Surrogate-model predictions for possibly hypothetical materials:

Within ML-r2SCAN, orthorhombic RbAgGeS3 in P21212, No. 18 (T/K = 300) is found to have an isotopically pure κph of 0.48 W/m-K.
Within ML-r2SCAN, CaMnTiO6 in C2 (at 300 K) is found to have an isotopically pure κph of 4.6 W/m-K.
Within ML-r2SCAN, tetragonal ReTlBa3O8 in P4mm, No. 99 is found to have an isotopically pure average lattice thermal conductivity at 300 K (r2SCAN, BTE) of 1.46 W/m-K.
Within ML-r2SCAN+rVV10, Ga2TeS4 in I4/m is found to have an isotopically pure average lattice thermal conductivity at 300 K (r2SCAN, BTE) of 6.9 W/m-K.
rhombohedral Tl3S3N in R3m, No. 160 (temperature: 300) was studied in ML-r2SCAN, where its isotopically pure average lattice thermal conductivity at 300 K (r2SCAN, BTE) equals 0.45 W/m-K.
Within ML-r2SCAN, orthorhombic La2RaO4 in Pnma, No. 62 (T/K = 300) is found to have an isotopically pure κph of 2.11 W/m-K.
Within ML-r2SCAN, monoclinic CaTeO4 in P2/c, No. 13 (T/K = 300) is found to have an isotopically pure κph of 5.0 W/m-K.
Within ML-r2SCAN, Li4SrP2 in R-3m is found to have an isotopically pure average lattice thermal conductivity at 300 K (r2SCAN, BTE) of 3.8 W/m-K.
Within ML-r2SCAN, monoclinic ordered Sr1.5Ca1.5Bi2O6 in C2/c, No. 15 (T/K = 300) is found to have an isotopically pure κph of 2.20 W/m-K.
Within ML-r2SCAN, hexagonal V2Nb3Ti5La10N25 in P-62m, No. 189 (T/K = 300) is found to have an isotopically pure κph of 2.91 W/m-K.
Within ML-r2SCAN, tetragonal Bi3Tl2NO10 in I-42d, No. 122 (temperature: 300) is found to have an isotopically pure average lattice thermal conductivity at 300 K (r2SCAN, BTE) of 0.94 W/m-K.
Cs2Hf4In3Au6N15 in P1 was studied in ML-r2SCAN+rVV10, where its isotopically pure average lattice thermal conductivity at 300 K (r2SCAN, BTE) equals 4.5 W/m-K.
Within ML-r2SCAN, HfGa3Cu2As3O15 in P2/c (temperature: 300) is found to have an isotopically pure average lattice thermal conductivity at 300 K (r2SCAN, BTE) of 2.11 W/m-K.
SiAsSe in Pnma was studied in ML-r2SCAN+rVV10, where its isotopically pure average lattice thermal conductivity at 300 K (r2SCAN, BTE) equals 7.3 W/m-K.
Within ML-r2SCAN, Ca3Sc2N4 in Pna21 (at 300 K) is found to have an isotopically pure κph of 3.7 W/m-K.
Within ML-r2SCAN, YSc2N3 in Immm (at 300 K) is found to have an isotopically pure κph of 10.6 W/m-K.